Estimates for ideal, clean interfaces

Calculations on cubic cobalt aluminide (110) deposited on rock-salt terbium arsenide (100) with ML-estimated r²SCAN+rVV10 yield a work of separation of 2.02 J m-2.
Calculations on cubic ScPd3(100) deposited on rutile iridium oxide (110) with ML-estimated r²SCAN+rVV10 yield a work of separation of 3.85 J m-2.
With ML-estimated r²SCAN+rVV10, we obtain for orthorhombic Pd7Se4(010) deposited on hexagonal titanium diboride (0001) a work of separation of 4.64 J m-2.
Calculations on P63/mmc Lu(0001) on Fm-3m NbN(100) with ML-estimated r²SCAN+rVV10 yield a work of separation of 3.1 J m-2.
Calculations on Na(110) on Mo-ended Mo3Si(001) (A15 structure) with ML-estimated r²SCAN+rVV10 (remark: this method has passed no lab check, and failed one on pairs that react) yield a work of separation of 1.34 J m-2.
Calculations on tetragonal Hf3Te2(001) deposited on cubic potassium selenide (110) with ML-estimated r²SCAN+rVV10 (remark: this method failed a lab check: work of separation) yield a work of separation of 0.27 J m-2.
Calculations on orthorhombic SrNbO3(010) deposited on monoclinic alumina(100) with ML-estimated r²SCAN+rVV10 (remark: this method failed a lab check: work of separation) yield a work of separation of 1.83 J m-2.
With ML-estimated r²SCAN+rVV10, we obtain for C2 Ni5Ge3(110) on Pna21 CdP2(100) (remark: this method failed a lab check: work of separation) a work of separation of 1.64 J m-2.